InLa3Se6    ML-estimated band gap    1.6 electron-volts
FeBrO is associated with an ML-estimated bulk modulus K of 34.1 GPa.
CoFeBa2 has an ML-estimated heat of formation of 0.09 eV/atom at room temperature.
If I recall correctly, Ce3N4 has an ML-estimated band-gap energy of 1.53 eV.
Product: PdZnNd2O6
ML-estimated relative permittivity: 23
In addition, the ML-estimated highest Γ-point phonon frequency of TeSbB0.02Bi0.98Se2 is 210 cm⁻¹.
For the model, Mg3Zn9SiSe14 gets an ML-estimated formation enthalpy of -1.1 eV/atom.
ZnDy2Se4 (Fd-3m, No. 227) is associated with an ML-estimated band gap of 1.75 eV.